Output of a DFT surrogate:

| crystal | space group | functional | refractive index anisotropy (Δn) |
|---|---|---|---|
| Tm3BiO4Se3 | Amm2 | ML-DFT (r2SCAN) | 0.96 |